Surrogate-model predictions

According to ML-r²SCAN+rVV10, a Ge₂ON₂(110)/magnesium bromide (0001) junction has a work of separation of 0.21 J/m².
At the ML-r²SCAN+rVV10 level, R-3m LiPb(10-11) on Pnma PdGe(101) shows a work of separation of 1.72 J/m².
According to ML-r²SCAN+rVV10, a Ti₂AlC(0001)/iron(II,III) oxide (111) junction has a work of separation of 4.32 J/m².
At the ML-r²SCAN+rVV10 level, Pm-3m NdHg(111) on P42/mnm IrO2(101) shows a work of separation of 4.01 J/m².
At the ML-r²SCAN+rVV10 level, a magnesium diboride (10-10)/rubidium hexachloroplatinate (111) junction (remark: this method failed a lab check: work of separation) shows a work of separation of 1.28 J/m².
At the ML-r²SCAN+rVV10 level, a dimolybdenum boride (211)/tungsten carbide (10-11) junction shows a work of separation of 5.22 J/m².
According to ML-r²SCAN+rVV10, an Ir₂Si(010)/sodium lutetium sulfide (10-14) junction (remark: this method failed a lab check: work of separation) has a work of separation of 1.22 J/m².
At the ML-r²SCAN+rVV10 level, a beryllium telluride (110)/beryllium fluoride (10-11) junction shows a work of separation of 0.44 J/m².
According to ML-r²SCAN+rVV10, a Nb₃Au(110)/Nb₂B₃(010) junction has a work of separation of 4.7 J/m².
At the ML-r²SCAN+rVV10 level, the interface between rhodium(001) and Sr-terminated orthorhombic perovskite-type strontium hafnate (010) (remark: this method failed a lab check: a work of adhesion's change between two substrates) shows a work of separation of 1.31 J/m².
According to ML-r²SCAN+rVV10, Sr(111) on TaSi2(10−11) (C40 structure) (remark: this method has passed no lab check, and failed one on pairs that react) has a work of separation of 1.98 J/m².
At the ML-r²SCAN+rVV10 level, a selenium(10-10)/potassium hydride (110) junction shows a work of separation of 0.77 J/m².